Calculated results with some random noise added

- α-quartz SiO2 (space group P3221), substitutional Sn on the Si sublattice paired with a Li_i interstitial: approximate HSE06 energy of the +1/0 transition below the conduction band bottom 3.3 eV
- cubic BN, interstitial H atom as a nearest neighbour of the S-on-N substitution: approximate HSE06 (remark: S_N–H_i(+2) is lower with its parts further apart) transition level below conduction band (+2/0) 3.76 eV
- monoclinic HfO2 (space group P21/c), single Li interstitial adjacent to Sr substituting for Hf: approximate HSE06 (remark: the host may rearrange around Sr_Hf–Li_i(+1)) charge transition level (+1/-1) below the conduction band minimum 4.21 eV
- C (space group Fd-3m), Ge substituting for C immediately neighbouring interstitial C: approximate HSE06 E_C − ε(0/-1) 2.49 eV